Crystal	Space group	System	Theory	Ionization energy [eV]
yttrium aluminum nitride YAlN₂	Pmc2₁, orthorhombic	(010) facet	ML-DFT (r2SCAN)	3.0